Surrogate-model predictions (not first-principles results)

Sc3AlSe6 (space group P63/m); ML-r2SCAN and r2SCAN+rVV10; optical dielectric constant: 7.54
La2B2C3 (space group P4); ML-r2SCAN; clamped-ion permittivity ε∞ computed with the r2SCAN functional: 12.6
C18H30O24Zn3 (space group C2); ML-r2SCAN; clamped-ion permittivity ε∞ computed with the r2SCAN functional: 2.55
ScGaTe3As4O16 (space group P-31c); ML-r2SCAN; optical dielectric constant: 4.02
Mg12BeCd2Te15 (space group C2/c); ML-HSEsol; optical dielectric constant: 5.62
Sb2MnMoO6 (space group P21/c); ML-HSE06; optical dielectric constant: 5.94
BaMg2UFeNiO8 (space group P21/m); ML-r2SCAN+U and HSE06; optical dielectric constant: 4.18
Na3Co3Ge4O14 (space group Cm); ML-r2SCAN; optical dielectric constant: 4.07
LiY2CuSe4 (space group Pmc21); ML-r2SCAN and r2SCAN+rVV10; optical dielectric constant: 6.71
C6H14N2O9 (space group C2/c); ML-r2SCAN; clamped-ion permittivity ε∞ computed with the r2SCAN functional: 2.40
C8H4Cu3IN8 (space group C2/m); ML-HSE06; optical dielectric constant: 3.52
Y14ZnSe9O19 (space group Fmmm); ML-HSE06; optical dielectric constant: 5.47
Li3SrGaSe4 (space group Pnma); ML-r2SCAN; clamped-ion permittivity ε∞ computed with the r2SCAN functional: 4.90
Ba2P3O9 (space group P21); ML-HSE06, on the structure from r2SCAN+U; optical dielectric constant: 2.59
Li2Sc2Bi6Se13 (space group P2/c); ML-r2SCAN and r2SCAN+rVV10; optical dielectric constant: 12.0
BeMoO4 (space group F-43m); ML-r2SCAN; clamped-ion permittivity ε∞ computed with the r2SCAN functional: 2.44